Estimated by a model fitted to DFT

| Formula | Symmetry | Case | Functional | Migration barrier [eV] |
|---|---|---|---|---|
| hafnium oxide (HfO2) | P21/c | P_i migration, monoclinic, q = +1 | ML-predicted DFT-r2SCAN | 2.15 |
| InP | F-43m | W migration by the interstitial mechanism, zinc-blende, charge +4 | surrogate DFT-r2SCAN | 1.79 |
| Ni | Fm-3m | migration of the O_Ni–V_Ni pair, fcc | ML-estimated DFT-r2SCAN | 1.01 |
| zinc selenide (ZnSe) | F-43m | Pt_i migration, zinc-blende, q = 0 | estimated DFT-r2SCAN | 0.67 |
| titanium oxide (TiO2) | P42/mnm | Pd_i migration, rutile, q = 0 | surrogate DFT-r2SCAN | 0.71 |
| SiC | P63mc | migration of the Ba_C–V_C pair, 4H, q = +2 | ML-estimated DFT-HSE06 | 4.97 |
| SiO2 | P3221 | B migration by the interstitial mechanism, α-quartz, charge 0 | ML-DFT-r2SCAN | 2.07 |
| zinc oxide (ZnO) | P63mc | migration of the P_O–V_O pair, wurtzite, q = -1 | estimated DFT-r2SCAN | 2.93 |